# ML estimates for possibly hypothetical materials

Within ML-r2SCAN+rVV10 shifted to the HSE06 gap, Ba2OS in P4/nmm is found to have a photovoltaic efficiency limit of a 0.5 μm film from direct optical transitions of 2 %.

Mg3NiAl12Si4O24(BO3)4 in Pm was studied in ML-r2SCAN+U shifted to the HSE06 gap, where its photovoltaic efficiency limit of a 0.5 μm film from direct optical transitions equals 0 %.

Mn2SrBr6 in C2/m, no. 12 was studied in ML-r2SCAN+U+rVV10 shifted to the HSE06 gap, where its photovoltaic efficiency limit of a 0.5 μm film from direct optical transitions equals 0 %.

Pr4Sr3Ba3Cl4O10 in F222, no. 22 was studied in ML-r2SCAN shifted to the HSE06 gap, where its photovoltaic efficiency limit of a 0.5 μm film from direct optical transitions equals 0 %.

Fe6Zr3Y2B4S3F36 in R-3m, no. 166 was studied in ML-r2SCAN shifted to the HSE06 gap, where its photovoltaic efficiency limit of a 0.5 μm film from direct optical transitions equals 0 %.

MoGdO3 in Pnma, no. 62 was studied in ML-r2SCAN+U shifted to the HSE06 gap, where its photovoltaic efficiency limit of a 0.5 μm film from direct optical transitions equals 4 %.

Within ML-r2SCAN+rVV10 shifted to the HSE06 gap, Ti2N2BrF in Pmm2 is found to have a photovoltaic efficiency limit of a 0.5 μm film from direct optical transitions of 25 %.

Within ML-r2SCAN+rVV10 shifted to the HSE06 gap, CaLiSb in P-62m, no. 189 is found to have a photovoltaic efficiency limit of a 0.5 μm film from direct optical transitions of 16 %.

NpLiCl6 in C2/m, no. 12 was studied in ML-r2SCAN+rVV10 shifted to the HSE06 gap, where its photovoltaic efficiency limit of a 0.5 μm film from direct optical transitions equals 7 %.

Within ML-r2SCAN shifted to the HSE06 gap, ScBeKS3 in Cmcm, no. 63 is found to have a photovoltaic efficiency limit of a 0.5 μm film from direct optical transitions of 3 %.

Zr2V2H29C27N5O12 in C2, no. 5 was studied in ML-r2SCAN+rVV10 shifted to the HSE06 gap, where its photovoltaic efficiency limit of a 0.5 μm film from direct optical transitions equals 0 %.

Within ML-r2SCAN+rVV10 shifted to the HSE06 gap, La2Hf2O5S2 in I4/mmm is found to have a photovoltaic efficiency limit of a 0.5 μm film from direct optical transitions of 0 %.

Within ML-r2SCAN+rVV10 shifted to the HSE06 gap, VP2S6 in R3 is found to have a photovoltaic efficiency limit of a 0.5 μm film from direct optical transitions of 29 %.

Within ML-r2SCAN+rVV10 shifted to the HSE06 gap, SbAs3S6 in P21/m is found to have a photovoltaic efficiency limit of a 0.5 μm film from direct optical transitions of 25 %.

Within ML-r2SCAN+rVV10 shifted to the HSE06 gap, Cs2SI6 in Fm-3m, no. 225 is found to have a photovoltaic efficiency limit of a 0.5 μm film from direct optical transitions of 24 %.

Within ML-r2SCAN shifted to the HSE06 gap, Th5N6F2 in R-3m, no. 166 is found to have a photovoltaic efficiency limit of a 0.5 μm film from direct optical transitions of 2 %.

Within ML-r2SCAN+rVV10 shifted to the HSE06 gap, AuLaPoSe in Pbcm, no. 57 is found to have a photovoltaic efficiency limit of a 0.5 μm film from direct optical transitions of 21 %.

Hg2NiTeO6 in I212121 was studied in ML-r2SCAN+U shifted to the HSE06 gap, where its photovoltaic efficiency limit of a 0.5 μm film from direct optical transitions equals 11 %.

Be3Ba3Se4S2 in Pnma, no. 62 was studied in ML-r2SCAN shifted to the HSE06 gap, where its photovoltaic efficiency limit of a 0.5 μm film from direct optical transitions equals 1 %.

KGeH2Cl8 in P-1, no. 2 was studied in ML-r2SCAN+rVV10 shifted to the HSE06 gap, where its photovoltaic efficiency limit of a 0.5 μm film from direct optical transitions equals 0 %.

Tb2Sn2O7 in Fd-3m was studied in ML-r2SCAN shifted to the HSE06 gap, where its photovoltaic efficiency limit of a 0.5 μm film from direct optical transitions equals 0 %.

K3B2P3Se9O3 in P-62m was studied in ML-r2SCAN shifted to the HSE06 gap, where its photovoltaic efficiency limit of a 0.5 μm film from direct optical transitions equals 5 %.

Nb4H9Pt3C13O7F7 in Imm2, no. 44 was studied in ML-r2SCAN+rVV10 shifted to the HSE06 gap, where its photovoltaic efficiency limit of a 0.5 μm film from direct optical transitions equals 13 %.

orthorhombic SnMgN2 was studied in ML-r2SCAN shifted to the HSE06 gap, where its photovoltaic efficiency limit of a 0.5 μm film from direct optical transitions equals 17 %.